formula	functional	remark	electron barrier [eV]
NbP(103)/BeAl2O4(100)	ML-r²SCAN+rVV10 with HSE06 band edges	this method failed a lab check	5.24
WC(10-10)/SnO2(100)	ML-r²SCAN+rVV10 with HSE06 band edges	this method failed a lab check	-0.11
PtSb(10-11)/TbVO4(100)	ML-r²SCAN+rVV10 with HSE06 band edges	this method failed a lab check; 4f levels left out	0.63
NbAs2(20-1)/monoclinic HfO2(10-1)	ML-r²SCAN+rVV10 with HSE06 band edges	this method failed a lab check	2.37
MoGe2(100)/HgCdO2(010), coincidence cell 3	ML-r²SCAN+rVV10 with HSE06 band edges	this method failed a lab check	-0.06
CoGa3(100)/Ba2CaWO6(001), coincidence cell 2	ML-r²SCAN+rVV10 with HSE06 band edges	this method failed a lab check	0.77
Ag(111)/MgSe(100)	ML-r²SCAN+rVV10 with HSE06 band edges	this method failed a lab check	0.69
Ni2Ge(001)/HfS2(0001)	ML-r²SCAN+rVV10 with HSE06 band edges	this method failed a lab check	0.27
TmAu(110)/Sb2Se3(100)	ML-r²SCAN+rVV10 with HSE06 band edges	this method failed a lab check; 4f levels left out	0.38
HfIr3(100)/Gd2Sn2O7(110)	ML-r²SCAN+rVV10 with HSE06 band edges	this method failed a lab check; 4f levels left out	1.19
Pt(110)/Ge2Sb2Te5(0001)	ML-r²SCAN+rVV10 with HSE06 band edges	this method failed a lab check	0.19
Ti(0001)/La2O2S(0001)	ML-r²SCAN+rVV10 with HSE06 band edges	this method failed a lab check	0.57
P63/mmc Lu(10-10) on C2/c Bi2Se3O10(110)	ML-r²SCAN+rVV10 with HSE06 band edges	this method failed a lab check	1.19
Fm-3m Pt(111) on Fm-3m CaF2(111)	ML-r²SCAN+rVV10 with HSE06 band edges	this method failed a lab check	4.75
TaIr3(100)/BaTe3(001)	ML-r²SCAN+rVV10 with HSE06 band edges	this method failed a lab check	0.55
ZrSi2(010)/HgCdTe2(001) [zincblende (100)]	ML-r²SCAN+rVV10 with HSE06 band edges	this method failed a lab check	-0.35
Mo(111)/Y2O3(110)	ML-r²SCAN+rVV10 with HSE06 band edges	this method failed a lab check	1.46
Sn(100)/Cs2TeCl6(111)	ML-r²SCAN+rVV10 with HSE06 band edges	this method failed a lab check	0.76
K(100)/BaTe(100)	ML-r²SCAN+rVV10 with HSE06 band edges	this method failed a lab check	-0.06
V(110)/BiInO3(110)	ML-r²SCAN+rVV10 with HSE06 band edges	this method failed a lab check	1.53
Au(111)/NaInSe2(11-20)	ML-r²SCAN+rVV10 with HSE06 band edges	this method failed a lab check	0.36
SrSn(010)/V2O5(001)	ML-r²SCAN+rVV10 with HSE06 band edges	this method failed a lab check	0.31
ThGe(100)/NaYS2(10-14)	ML-r²SCAN+rVV10 with HSE06 band edges	this method failed a lab check	0.78
NdTe(100)/In2Si2O7(010)	ML-r²SCAN+rVV10 with HSE06 band edges	this method failed a lab check; 4f levels left out	0.46
ZrRu(110)/Sb2S3(100)	ML-r²SCAN+rVV10 with HSE06 band edges	this method failed a lab check	0.72
Pt(111)/Ca4As2O(001)	ML-r²SCAN+rVV10 with HSE06 band edges	this method failed a lab check	0.69
Im-3m Nb(111) on Fm-3m RbBr(100)	ML-r²SCAN+rVV10 with HSE06 band edges	this method failed a lab check	0.88
Ag(110)/Sc2Se3(001)	ML-r²SCAN+rVV10 with HSE06 band edges	this method failed a lab check	0.26
Mo2GaC(0001)/orthorhombic BaTiO3(010)	ML-r²SCAN+rVV10 with HSE06 band edges	this method failed a lab check	0.15
ZrH2(101)/BAs(110)	ML-r²SCAN+rVV10 with HSE06 band edges	this method failed a lab check	1.24
Fm-3m Co(111) on R-3m NaTmS2(10-14)	ML-r²SCAN+rVV10 with HSE06 band edges	this method failed a lab check; 4f levels left out	0.77
PrMg2(110)/Y2SiO5(11-1)	ML-r²SCAN+rVV10 with HSE06 band edges	this method failed a lab check; 4f levels left out	1.38